Estimated by a model fitted to DFT

Calculations on Re(0001)/rock salt-structured BaO(001) with surrogate r²SCAN+rVV10 (remark: this method failed a lab check: a work of adhesion's change between two substrates) yield a work of separation of 1.2 J/m2.

Calculations on a Fm-3m Al(100)/P-3m1 Ni2In3(01-11) junction with surrogate r²SCAN+rVV10 yield a work of separation of 1.8 J/m2.

With surrogate r²SCAN+rVV10, we obtain for a P-6m2 WC(11-20)/I4/mcm CuAl2(110) junction a work of separation of 3.6 J/m2.

Calculations on a P63/mmc MgMoN2(0001)/Pmc21 ScAlN2(100) [wurtzite (11-20)] junction with surrogate r²SCAN+rVV10 yield a work of separation of 2.2 J/m2.

Calculations on a Fm-3m NaI(100)/Fm-3m NaBr(100) junction with surrogate r²SCAN+rVV10 yield a work of separation of 0.2 J/m2.

With surrogate r²SCAN+rVV10, we obtain for Na(110)/C40-structured TaSi2(11−21) (remark: this method has passed no lab check, and failed one on pairs that react) a work of separation of 1.3 J/m2.

Calculations on a Fm-3m PtSn2(110)/R-3c LaCuO3(11-20) junction with surrogate r²SCAN+rVV10 yield a work of separation of 1.8 J/m2.

With surrogate r²SCAN+rVV10, we obtain for an I4/mmm WSi2(001)/P4/mmm TiAl(001) junction a work of separation of 5 J/m2.

Calculations on a Pm-3m VRh3(111)/Pnma GdAlO3(110) junction with surrogate r²SCAN+rVV10 (remark: this method failed a lab check: work of separation) yield a work of separation of 1.5 J/m2.

With surrogate r²SCAN+rVV10, we obtain for Li(110)/delafossite-structured PdCoO2(01−12) (remark: this method has passed no lab check, and failed one on pairs that react) a work of separation of 2.6 J/m2.

With surrogate r²SCAN+rVV10, we obtain for a R-3m Y2C(0001)/Pbcn FeAl3Si2(001) junction a work of separation of 2.7 J/m2.

Calculations on an I-43m Pd16S7(110)/Fm-3m PbTe(110) junction with surrogate r²SCAN+rVV10 (remark: this method failed a lab check: work of separation) yield a work of separation of 1.6 J/m2.

With surrogate r²SCAN+rVV10, we obtain for a Fm-3m Pt(110)/P-3m1 Sm2O2S(01-11) junction (remark: this method failed a lab check: work of separation) a work of separation of 1.9 J/m2.

With surrogate r²SCAN+rVV10, we obtain for a P63/mmc Lu(10-10)/P4/nmm BaHBr(001) junction (remark: this method failed a lab check: work of separation) a work of separation of 0.5 J/m2.

With surrogate r²SCAN+rVV10, we obtain for an I4/mcm Mo2B(101)/R-3m Sr3P2O8(01-12) junction (remark: this method failed a lab check: work of separation) a work of separation of 1.4 J/m2.

With surrogate r²SCAN+rVV10, we obtain for a Pm-3m YPd3(111)/P63/mmc Re(10-11) junction a work of separation of 4.1 J/m2.

With surrogate r²SCAN+rVV10, we obtain for Ti(0001)/ζ-Fe2N-structured Mo2C(101) (remark: this method has passed no lab check, and failed one on pairs that react) a work of separation of 5.1 J/m2.

Calculations on an Ibam SiSe2(010)/C2/m Ga4GeO8(001) junction with surrogate r²SCAN+rVV10 yield a work of separation of 0.3 J/m2.

With surrogate r²SCAN+rVV10, we obtain for a P63/mmc Lu(0001)/R-3m RbDyO2(0001) junction (remark: this method failed a lab check: work of separation) a work of separation of 0.3 J/m2.

Calculations on a P-421c Pd4S(100)/Ccce AuSn4(001) junction with surrogate r²SCAN+rVV10 yield a work of separation of 2.6 J/m2.

Calculations on R-3 Mo3Te4(01-12) on Pm-3m Ti3AlN(110) with surrogate r²SCAN+rVV10 yield a work of separation of 2.4 J/m2.

Calculations on a Pm-3m LuPd(110)/Pnma PtSi(101) junction with surrogate r²SCAN+rVV10 yield a work of separation of 3 J/m2.

Calculations on Fddd TiGe2(111) on Pnma TiB(101) with surrogate r²SCAN+rVV10 yield a work of separation of 3.7 J/m2.

With surrogate r²SCAN+rVV10, we obtain for a Pnma NiSi(001)/P3121 BeF2(10-10) junction (remark: this method failed a lab check: work of separation) a work of separation of 0.6 J/m2.